These calculated values have been blurred a little, so none is exact.

For reference, the approximate HSE pair binding energy for neutral defects (> 0 is attractive) for the W_Hf–Sc_Hf pair in ordered Hf0.5Zr0.5O2 (Pc, #7, an ordered alloy) is 2.6 eV.
Using approximate HSE, we find that the pair binding energy for neutral defects (> 0 is attractive) for the Zn_Ga–F_N pair in α-GaN is about 3.26 eV.
The table lists the approximate HSE pair binding energy for neutral defects (> 0 is attractive) for the Be_C–B_C pair in C (Fd-3m, #227) as about 2.08 eV.
Turning to Ge on C's site next to S on C's site in C (Fd-3m), the approximate HSE pair binding energy for neutral defects (> 0 is attractive) amounts to about -0.17 eV.
For the pair binding energy for neutral defects (> 0 is attractive) for a vacancy of Se next to interstitial H in zinc-blende ZnSe (F-43m), the approximate HSE value is 2.0 eV.
In the case of the C_i–B_C pair in cubic diamond (C), the pair binding energy for neutral defects (> 0 is attractive) from approximate HSE is about 2.8 eV.
